Surrogate-model predictions

Calculations on the NaMgF$_3$(001)/HfSe$_3$(001) interface with ML-predicted r2SCAN+rVV10 yield a work of separation of 0.26 J/m².
Calculations on F-43m BAs(111)A on R-3 CrI3(0001) with ML-predicted r2SCAN+rVV10 yield a work of separation of 0.41 J/m².
Calculations on the V$_3$B$_4$(001)/Cu$_{15}$Si$_4$(100) interface with ML-predicted r2SCAN+rVV10 yield a work of separation of 4.03 J/m².
Calculations on the TaSi$_2$(0001)/Pd(111) interface with ML-predicted r2SCAN+rVV10 yield a work of separation of 5.07 J/m².
With ML-predicted r2SCAN+rVV10, we obtain for the Bi$_{12}$SiO$_{20}$(100)/SnTe(100) interface a work of separation of 0.69 J/m².
With ML-predicted r2SCAN+rVV10, we obtain for the CaGa$_2$As$_2$(11$\bar{2}$0)/SnS(100) interface a work of separation of 0.46 J/m².
With ML-predicted r2SCAN+rVV10, we obtain for the BaSnO$_3$(100)/LaYO$_3$(001) interface a work of separation of 1.88 J/m².
Calculations on the Au(111)/ZrB$_{12}$(110) interface with ML-predicted r2SCAN+rVV10 yield a work of separation of 2.73 J/m².